All values below are estimates from a machine-learned model of what the named method would give, not calculations or measurements. Some random noise has been added.

With ML-estimated r2SCAN, the impurity-modified work of separation for Ta(110) in contact with AlF3(01-12) (rhombohedral trifluoride structure) across an interface containing 8.3 atoms of C per square nanometre (remark: not checked against measurements) is 0.7 J/m2.
The value we adopt for the ML-estimated r2SCAN+rVV10 separation energy per unit area (after relaxation, impurity kept on the side that minimizes the energy) of the Bi(0001)/B-ended ZrB2(0001) (aluminium diboride structure) junction incorporating 6.2 atoms of P per square nanometre (remark: this method has passed no lab check, and failed one on pairs that react) is 1.0 J/m2.
The ML-estimated r2SCAN+rVV10 value of the relaxed separation energy per unit area for Ta(110) bonded to HfO2(001) (tetragonal zirconia structure) with Zr at an areal density of 3.9 nm^-2 in between (remark: this method failed a lab check: a work of adhesion's change between two substrates) is 1.92 J/m2.
Q: What is the ML-estimated r2SCAN impurity-modified work of separation for the Rh(001)/anti-rutile-type Ti2N(111) junction incorporating P at a dose of 2.3e14 cm^-2 (remark: not checked against measurements)? A: 3.2 J/m2.
For NiSi(111) (MnP structure) covered first with S at 1.14 monolayer coverage and then with Sb(0001) (remark: not checked against measurements), the ML-estimated r2SCAN work of separation is 0.19 J/m².
